crystal, symmetry, theory, E-modulus [GPa]
monoclinic CdAl3SnAs5, No. 4, ML-r2SCAN+rVV10, 91
monoclinic Y4FeNi5GeIr5, No. 5, ML-r2SCAN meta-GGA, 162